Surrogate-model predictions

Ge on the Mo site complexed with Ga on the Mo site in 2H-MoS2 (space group P63/mmc, No. 194) was studied in surrogate HSE06 hybrid DFT, where its binding energy (positive if they attract) (Ga_Mo(-1) + Ge_Mo(-1) → Ga_Mo–Ge_Mo(-2)) equals -0.02 eV.

Sn on the Ge site complexed with C on the O site in rutile GeO2 (space group P42/mnm, No. 136) was studied in ML-predicted HSE06 hybrid DFT (remark: shallow levels aren't counted), where its transition level below conduction band (+4/+2) equals 2.33 eV.